{"formula": "Ca2Cu9Ge5Ru2(001) surface", "sg": "P21/m", "xc": "ML-r2SCAN", "surface energy γ [J m⁻²]": 1.19}
{"formula": "La2CuScSe5(100) surface", "sg": "Cmc21", "xc": "ML-r2SCAN", "surface energy γ [J m⁻²]": 0.80}
{"formula": "Ga3B5", "sg": "R-3m", "case": "(0001) surface", "xc": "ML-r2SCAN", "surface energy γ [J m⁻²]": 0.38}
{"formula": "CaZn15Nb8N24", "sg": "Pm", "case": "(11-1) surface", "xc": "ML-r2SCAN", "surface energy γ [J m⁻²]": 1.23}
{"formula": "YTi2Zn3(001) surface", "sg": "Cmcm", "xc": "ML-r2SCAN", "surface energy γ [J m⁻²]": 1.60}
{"formula": "Tl2Rh2O7", "sg": "P42/nnm", "case": "(101) surface", "xc": "ML-r2SCAN", "surface energy γ [J m⁻²]": 1.14}
{"formula": "MgAl4O7(01-1) surface", "sg": "P1", "xc": "ML-r2SCAN", "surface energy γ [J m⁻²]": 1.49}
{"formula": "La2FeN2(001) surface", "sg": "I4/mmm", "xc": "ML-r2SCAN", "surface energy γ [J m⁻²]": 1.02}
{"formula": "Sc2Ta3C5(001) surface", "sg": "C2/m", "xc": "ML-r2SCAN", "surface energy γ [J m⁻²]": 2.64}
{"formula": "BaTb2NiO5(011) surface", "sg": "Immm", "xc": "ML-r²SCAN+U", "surface energy γ [J m⁻²]": 1.16}
{"formula": "RbPaAs2(0001) surface", "sg": "R-3m", "xc": "ML-r²SCAN+D4", "surface energy γ [J m⁻²]": 0.48}
{"formula": "ZrMo5(112) surface", "sg": "Cmmm", "xc": "ML-r2SCAN", "surface energy γ [J m⁻²]": 2.88}